At the ML-r²SCAN+rVV10 level, Hf7SiW8Se32 (Cm, no. 8) shows an orientation-averaged linear expansion coefficient α(300 K) of 8.7 ppm/°C.
According to ML-r²SCAN+rVV10, Na4Cd3(CO3)4(OH)2 (P2_1/c, no. 14) has an effective mass of electrons of 0.57 mₑ.
At the ML model of a dielectric-dependent hybrid + spin-orbit coupling level, a PbSnO3/LaScO3 heterostructure on BaHf0.75Ti0.25O3(001) (remark: this method failed a lab check) shows a CBO (LaScO3 − PbSnO3) of 2.59 eV.
According to ML-DFT (r2SCAN), Hf3Lu4O12 (P-1, no. 2) (remark: without LO-TO splitting) has a highest optical phonon frequency at Γ of 738 cm⁻¹.
At the ML-r²SCAN+rVV10 level, Pd(001) on TaN(001) (rock salt structure) (remark: this method failed a lab check) shows an interface separation energy of 3.72 J m⁻².
According to an ML model of the study of a defect (r²SCAN, against HSE06's band edges), interstitial Ni in Sn7GeO16 (Immm) (remark: further charges may be stable) has an E_f(defect) at E_F = (E_V + E_C)/2 for the most favorable chemical potentials of -0.28 eV.
According to ML-r²SCAN with HSE06 band edges, Nb2Se3 on an AlN (000-1) substrate (remark: this method failed a lab check) has a barrier height Φ_Bn of 3.24 eV.
According to ML-DFT (r2SCAN), Sr3Pt2O6 (C2/c) has an effective mass of a hole (m*_h) of 4.0 mₑ.
According to ML-r²SCAN with HSE06's shift, melt-quenched amorphous Y0.31Hf0.25Mg0.23La0.21O0.399N0.741 (remark: a learned potential made the glass; this method failed a lab check) has an estimated E_Tauc of 2.92 eV.
At the ML-r²SCAN with HSE06's shift level, melt-quenched amorphous Sb27P53Te20 (remark: a learned potential made the glass; this method failed a lab check) shows an estimated E_Tauc of 0.49 eV.
According to ML-DFT (r2SCAN), Li2SnGe (P-42c) (temperature: 300) has a Tr(κ_L)/3 of the isotopically pure material at 300 K (BTE, r2SCAN functional) of 1.69 W/m·K.
According to ML-hybrid DFT (HSE06), V_Se in ordered MgTe0.5Se0.5 (Cm, no. 8) (remark: further charges may be stable) has an acceptor ionization energy (0/−) of 2.89 eV.
According to ML-r²SCAN+rVV10, C10H10BrNO3Te (P-1, no. 2) has a heat of formation of -0.22 eV/atom.
At the ML-r²SCAN with HSE06 band edges level, Al_Ge in orthorhombic Ru2Ge3 (in the growth that favours it most) (remark: further charges may be stable) shows a defect formation energy at mid-gap of -0.08 eV.
According to ML-DFT (r2SCAN), IrPd3 (Pm-3m, no. 221) has a resistivity ρ at 300 K of 15.1 μΩ-cm.
At the ML-r²SCAN+rVV10 level, NiCaK4Cs4F12 (R-3c, no. 167) shows a rigidity modulus of 18.7 GPa.